Estimates from a network trained on simulations (not simulated directly)

* a-Si-N-B (26 at.% N and 14 at.% B, balance Si, 2.552 g/cc): ML-r2SCAN+rVV10 (remark: a learned potential made the glass) energy of formation -0.26 eV per atom